ML-r2SCAN+rVV10 predicts that cubic Sc3InN (111) deposited on rhombohedral RbYS2 (0001) (remark: this method failed a lab check) has a work of separation (WoS) of 0.3 J m⁻².
ML-HSE06 with spin–orbit coupling gives the junction between GaP0.375As0.625 and Al0.375Ga0.625As0.8125P0.1875 grown on GaAs(001) (remark: this method failed a lab check) a valence band offset (GaAs0.625P0.375 relative to Al0.375Ga0.625As0.8125P0.1875) of 0.2 eV.